Surrogate-model predictions for known or invented materials

We ran ML-r²SCAN on Pr3SbO7 (Cmcm) and found that its static relative permittivity is 26.7. We ran ML-r²SCAN on C2HCuN4O2 (P212121) and found that its static relative permittivity is 5.89. We ran ML-r2SCAN+U and HSE06 on Li14Y3Mn10Cr3O36 (P-1) and found that its static relative permittivity is 15.3. We ran ML-r²SCAN on HfThO4 (P21212) and found that its static relative permittivity is 27.1.